Estimated by a model fitted to DFT

With surrogate r2SCAN+rVV10, we obtain for Nb3Ge(110) grown on KPrS2(10-14) (remark: this method failed a lab check: work of separation) a work of separation of 1.42 J/m².